Neural-network predictions for possibly hypothetical materials (not first-principles results).

Calculations on Hf6Si2Te3O (C2/m, No. 12) with ML-r²SCAN+rVV10 yield an elastic modulus c66 of 61.5 GPa.

Calculations on Ra2HgP2 (Ibam, No. 72) with ML-r²SCAN+rVV10 yield an electron effective mass along the c axis of 0.32 m₀.

Calculations on HgVF6 (R-3, No. 148) with ML-r²SCAN and HSE06 yield an intensity of the strongest IR band of 1569 km/mol.

With ML-DFT (r2SCAN), we obtain for ordered Hg0.5Cd0.5S (C2/m, No. 12) (300 K) a lattice thermal diffusivity of 1.43 mm²/s.

With ML-r²SCAN+U, we obtain for Ca4Al3CrSiBO14 (P1, No. 1) a valence-band density-of-states effective mass of 10.4 m₀.

With ML-r²SCAN+rVV10, we obtain for Tm6CoBi2 (P-62m, No. 189) a cohesive energy including spin-orbit coupling of 4.49 eV atom⁻¹.

With ML-r²SCAN+U shifted to the HSE06 gap, we obtain for AgAuO2 (Pmna, No. 53) a birefringence at 589 nm of 0.57.

Calculations on Sr3IrO5 (Immm, No. 71) with ML-DFT (r2SCAN) yield a vibrational zero-point energy of 52.4 meV per atom.